crystal  space group  case  theory  ionization potential (IP) [eV]
CaGa2Te4  I422  (100) facet  ML-r²SCAN+rVV10  5.72
HfK2PbTe4  P2/m  (001) facet  ML-r2SCAN meta-GGA  2.34
Ba2GaO6Ru  Fm-3m  (111) facet  ML-r2SCAN meta-GGA  4.26
CdAl3Sb5  I41/a  (101) surface  ML-r²SCAN+rVV10  4.78